Estimated by a model fitted to DFT

| compound | theory | work of interfacial separation [J/m²] |
|---|---|---|
| Co2MnGe(110) on a NbSe3(001) substrate | ML-predicted r2SCAN+rVV10 | 1.63 |